Surrogate-model predictions

With surrogate r2SCAN+rVV10, we obtain for Fm-3m Mg2Sn(111) on P4/nmm LaOF(100) a work of interfacial separation of 1.2 J/m².
Calculations on the hexagonal Cd (0001)/cubic TlBr (100) interface with surrogate r2SCAN+rVV10 (remark: this method failed a lab check: work of separation) yield a work of interfacial separation of 0.31 J/m².
Calculations on the GeO2 (101) (rutile structure)–Au (001) interface with surrogate r2SCAN+rVV10 (remark: this method failed a lab check: a work of adhesion's change between two substrates) yield a work of separation (WoS) of 0.89 J/m².
With surrogate r2SCAN+rVV10, we obtain for Fm-3m Rh(100) on Pm-3m VRh3(100) a work of interfacial separation of 6.83 J/m².
Calculations on the cubic Ir (100)/cubic ZnGa2O4 (100) interface with surrogate r2SCAN+rVV10 (remark: this method failed a lab check: work of separation) yield a work of interfacial separation of 2.43 J/m².
Calculations on the cubic ScPd3 (110)/orthorhombic HfSi (001) interface with surrogate r2SCAN+rVV10 yield a work of interfacial separation of 3.52 J/m².
Calculations on the rhombohedral Ba2NF (01-12)/hexagonal InGaO3 (0001) interface with surrogate r2SCAN+rVV10 yield a work of interfacial separation of 1.09 J/m².
With surrogate r2SCAN+rVV10, we obtain for the cubic ZrRh3 (111)/tetragonal Mo5Si3 (101) interface a work of interfacial separation of 4.75 J/m².
Calculations on the wurtzite-derived Zn2PN3 (100)/orthorhombic FeP2 (010) interface with surrogate r2SCAN+rVV10 yield a work of interfacial separation of 1.3 J/m².
Calculations on Pm-3m LaZn(110) on Pm-3m Fe4N(100) with surrogate r2SCAN+rVV10 yield a work of interfacial separation of 2.78 J/m².
Calculations on the hexagonal Ru (10-10)/orthorhombic Ca3SiO (100) interface with surrogate r2SCAN+rVV10 (remark: this method failed a lab check: work of separation) yield a work of interfacial separation of 2.28 J/m².
Calculations on La(111) on N-ended TaN(0001) (tungsten carbide structure) with surrogate r2SCAN+rVV10 (remark: this method has passed no lab check, and failed one on pairs that react) yield a work of separation (WoS) of 5.23 J/m².
With surrogate r2SCAN+rVV10, we obtain for the cubic LaPt2 (110)/cubic Ir (110) interface a work of interfacial separation of 4.61 J/m².
With surrogate r2SCAN+rVV10, we obtain for the cubic TiN (100)/hexagonal K3Sb (10-11) interface (remark: this method failed a lab check: work of separation) a work of interfacial separation of 0.35 J/m².
Calculations on the cubic Rb2TeCl6 (100)/rhombohedral RbSmS2 (0001) interface with surrogate r2SCAN+rVV10 yield a work of interfacial separation of 0.47 J/m².
Calculations on the trigonal Tm2O2S (01-11)/tetragonal BaWO4 (101) interface with surrogate r2SCAN+rVV10 yield a work of interfacial separation of 0.61 J/m².
Calculations on the tetragonal Mo3B2 (100)/monoclinic Pt6Si5 (001) interface with surrogate r2SCAN+rVV10 yield a work of interfacial separation of 3.98 J/m².
Calculations on the L12 CuAu3 (111)/Heusler Co2MnSn (100) interface with surrogate r2SCAN+rVV10 yield a work of interfacial separation of 3.2 J/m².
With surrogate r2SCAN+rVV10, we obtain for the tetragonal ZrAl3 (001)/tetragonal WB (001) interface a work of interfacial separation of 3.58 J/m².
With surrogate r2SCAN+rVV10, we obtain for the orthorhombic ZrGe2 (010)/cubic ZrO2 (111) interface (remark: this method failed a lab check: work of separation) a work of interfacial separation of 1.2 J/m².
With surrogate r2SCAN+rVV10, we obtain for Fm-3m PtIn2(110) on Pm-3m NbRh3(110) a work of interfacial separation of 3.16 J/m².
Calculations on the antiperovskite Ti3AlN (100)/cubic FeNi3 (111) interface with surrogate r2SCAN+rVV10 yield a work of interfacial separation of 4.16 J/m².
Calculations on the cubic ScAl3 (110)/rhombohedral KLaTe2 (10-14) interface with surrogate r2SCAN+rVV10 (remark: this method failed a lab check: work of separation) yield a work of interfacial separation of 0.69 J/m².
With surrogate r2SCAN+rVV10, we obtain for the cubic LiZn (110)/B2 HoRh (110) interface a work of interfacial separation of 2.22 J/m².
Calculations on Im-3m Ta(100) on Fd-3m Ge(100) with surrogate r2SCAN+rVV10 (remark: this method failed a lab check: work of separation) yield a work of interfacial separation of 3.38 J/m².
Calculations on the orthorhombic Ca2SnO4 (010)/orthorhombic YCuS2 (100) interface with surrogate r2SCAN+rVV10 yield a work of interfacial separation of 0.99 J/m².
With surrogate r2SCAN+rVV10, we obtain for the β-Ta2N (10-10)/orthorhombic SrCO3 (101) interface (remark: this method failed a lab check: work of separation) a work of interfacial separation of 1.3 J/m².
Calculations on the hexagonal ScB2 (0001)/hexagonal Pt2B (0001) interface with surrogate r2SCAN+rVV10 yield a work of interfacial separation of 4.97 J/m².
With surrogate r2SCAN+rVV10, we obtain for the orthorhombic RuB2 (100)/fcc Pt (111) interface a work of interfacial separation of 4.27 J/m².
With surrogate r2SCAN+rVV10, we obtain for the delafossite PtCoO2 (0001)/tetragonal Ta3B2 (110) interface a work of interfacial separation of 7.04 J/m².
With surrogate r2SCAN+rVV10, we obtain for the cubic RuAl (100)/tetragonal Hf2Si (001) interface a work of interfacial separation of 6.39 J/m².
With surrogate r2SCAN+rVV10, we obtain for the cubic HoTe (100)/orthorhombic YSi (001) interface a work of interfacial separation of 1.15 J/m².